ML-hybrid DFT (HSE06) gives an oxygen self-interstitial (O<sub>i</sub>) in C<sub>4</sub>H<sub>4</sub>Mn<sub>3</sub>O<sub>10</sub>P<sub>2</sub> (P-1, no. 2) (remark: further charges may be stable) a charge-state transition level (+/0) referenced to the VBM of 0.55 eV.

ML-hybrid DFT (HSE06) predicts that a tellurium-on-thallium antisite (Te<sub>Tl</sub>) in S13 Te4 Tl10 (Cm, no. 8) (remark: further charges may be stable) has a charge-state transition level (+/0) referenced to the VBM of 1.09 eV.

ML-hybrid DFT (HSE06) predicts that an oxygen self-interstitial (O<sub>i</sub>) in As1 Ga1 O4 (I4<sub>1</sub>/amd, no. 141) (remark: further charges may be stable) has a charge-state transition level (+/0) referenced to the VBM of 1.59 eV.

ML-hybrid DFT (HSE06) predicts that selenium-site iodine (I<sub>Se</sub>) in Cd6 S4 Se4 Sn1 (P-42m, no. 111) (remark: further charges may be stable) has a charge-state transition level (+/0) referenced to the VBM of 1.54 eV.